Neural-network predictions for materials that may not exist (not simulated directly).

Calculations on Al3Ga8 (C2/m, no. 12) with ML-r2SCAN yield a minimum plasma frequency of 9.19 eV. Calculations on Cu2C3S3 (P-1, no. 2) with ML-r2SCAN+rVV10 yield a minimum plasma frequency of 0.77 eV. Calculations on In2Lu4La5Ca4 (C2/m, no. 12) with ML-r2SCAN yield a minimum plasma frequency of 1.25 eV. With ML-r2SCAN, we obtain for SrMgZnAl2 (Imm2) a minimum plasma frequency of 4.84 eV. Calculations on Am2Ge2O5S2 (I4/mmm) with ML-r2SCAN yield a minimum plasma frequency of 0.22 eV. With ML-r2SCAN, we obtain for SnLaSi (Imma, no. 74) a minimum plasma frequency of 3.43 eV. Calculations on Mg2PrBa8 (C2/m, no. 12) with ML-r2SCAN yield a minimum plasma frequency of 1.01 eV. With ML-r2SCAN, we obtain for Ag4MgLa3Sr4 (P312, no. 149) a minimum plasma frequency of 1.72 eV.